Q: What does ML-r2SCAN with HSE06 band edges give for Nb6C5 on Si(001), with segregated W (remark: this method failed a lab check)?
A: The n-type Schottky barrier is 0.37 eV.

Q: What does ML-r2SCAN+D3 give for a-S53Sb19Se28 (remark: a learned potential made the glass)?
A: The per-atom formation energy is -0.01 eV per atom.

Task: estimate the ML-DFT-r2SCAN result for B5Y11O24 in #2.
Answer: ε_inf 3.60

Task: estimate the ML model of a dielectric-dependent hybrid + SOC result for the SrTiO3–BaGe0.5Ti0.5O3 heterointerface, (001) orientation, at the in-plane lattice constant of Ba0.5Sr0.5TiO3 (remark: this method failed a lab check).
Answer: VBO (SrTiO3 relative to BaTi0.5Ge0.5O3) 0.14 eV

Q: What does ML-DFT-r2SCAN give for Mg3Y on amorphous ZrO2 (remark: a learned potential made the glass; this method failed a lab check)?
A: The metal gate effective work function is 3.53 eV.

Q: What does ML-r2SCAN+U give for double perovskite Sm2MgTiO6 (remark: without LO-TO splitting)?
A: The maximum zone-center phonon frequency (no LO-TO splitting) is 702 1/cm.

Task: estimate the ML-DFT-HSE06 result for K3Na8Fe(NO3)2(TeO4)6·6H2O in #148.
Answer: estimated bandgap energy 3.94 eV

Q: What does ML-DFT-r2SCAN give for the MoNi/a-Al2O3 interface (remark: a learned potential made the glass)?
A: The work of adhesion Wad for rigid separation is 1.79 J/m².